Estimates, from a fitted model

For each compound: ML-estimated band gap [eV]; ML-estimated enthalpy of formation from the elements [eV/atom]; ML-estimated thermal conductivity [W/(m K)]
bismuth iron barium oxide (BiFeBa2O5) is 2.15, -2.21, 1.80
Sr4Ga4SiSe12 is 2.72, -1.37, 0.71
Gd2V2Sb2MoO14 is 2.43, -2.53, 1.90
CsNa0.8Li0.2TiO3 is 3.97, -2.69, 1.18
lanthanum rubidium tungsten oxide (LaRb5W4O16) is 4.55, -2.48, 1.13
lanthanum aluminum oxide (La2Al4O9) is 5.87, -3.59, 5.8
Ca0.08Te0.1Pb0.92Se0.9 is 0.40, -0.58, 0.85
Na2W0.4Mo0.6S4 (space group Pnma) is 2.15, -0.92, 1.26
strontium niobium iron oxide (Sr2NbFeO6) is 2.12, -2.91, 3.41
Mn2.88Fe0.12AgS3Te is 1.56, -0.68, 1.18
BaCu2Sn0.72Ge0.28Se4 is 1.60, -0.84, 0.71
HfS0.09Se1.91 is 1.21, -1.49, 4.33
InFe0.05B0.95O3 is 3.55, -2.30, 12.3
Tl2CdSi0.4Ge0.6Te4 (space group I-42m, tetragonal) is 0.84, -0.31, 0.383
Zn(YO3)2 is 4.61, -2.58, 3.74
lithium copper tin selenide (LiCu3SnSe4) is 1.10, -0.51, 1.86